At the ML model of the study of adsorption in HSE06 (starting from r2SCAN's structures) level, the (01-18) surface of NiAuTe2 (space group #166) shows an adsorption energy of H by HSE06 of 0.08 eV. According to ML-RPBE, the (107) surface of Co3Mg4 (space group #139) has an adsorption energy of H by RPBE of -0.42 eV. According to ML-r²SCAN, the (001) surface of Hf3Cu2 (space group P4/mmm) has an adsorption energy of S by r2SCAN of -3.60 eV. At the ML-RPBE level, the (0001) surface of NiAuSb2 (space group #164) shows an adsorption energy of N by RPBE of 2.27 eV. According to ML-RPBE, the (110) surface of Sc4TiPd5 (space group #123) has an adsorption energy of CH3 by RPBE of 0.38 eV. According to ML-RPBE, the (021) surface of PtVSe5 (space group #63) has an adsorption energy of N by RPBE of 1.85 eV. At the ML-r²SCAN level, the (210) surface of ZrCuGe (space group #62) shows an adsorption energy of N by r2SCAN of -1.07 eV. According to ML-r²SCAN, the (0001) surface of Ca3HfO5 (space group #166) has an adsorption energy of H by r2SCAN of 1.35 eV. According to ML-RPBE, the (0001) surface of PtS (space group #166) has an adsorption energy of OOH by RPBE of 4.30 eV. At the ML-r²SCAN level, the (101) surface of ZrTi2Ga4 (space group #139) shows an adsorption energy of OH by r2SCAN of -1.34 eV. According to ML-r²SCAN, the (102) surface of YPd14Sb (space group #123) has an adsorption energy of H by r2SCAN of -0.80 eV. At the ML model of the study of adsorption in HSE06+D4 (starting from r2SCAN's structures) level, the (111) surface of HfRh3 (space group #139) shows an adsorption energy of H by HSE06+D4 of -1.06 eV. At the ML-RPBE level, the (113) surface of LaRhGe (space group #129) shows an adsorption energy of OH by RPBE of -1.44 eV. According to ML-RPBE, the (110) surface of Zr5In6Ir15Pt4 (space group #115) has an adsorption energy of CO by RPBE of -1.97 eV. At the ML-r²SCAN level, the (110) surface of SnPt5Te (space group #123) shows an adsorption energy of O by r2SCAN of 1.42 eV. According to ML-RPBE, the (031) surface of Pd3Sn2Ge (space group #62) has an adsorption energy of OH by RPBE of -0.03 eV.